## NiRh2Pt (I-4m2)
ML-DFT (r2SCAN) results
estimated E_gap: 0.00 eV